Learned estimates of DFT results (not first-principles results)

We ran ML-r2SCAN meta-GGA on ZnBe2Se3 [P42/mmc] and found that its vibrational free energy at 50 K is 47.8 meV per atom.

When Cs2Ca3Be9Cl2O18 [P-62c] is calculated with ML-r2SCAN meta-GGA, the vibrational free energy at 50 K is 88.7 meV per atom.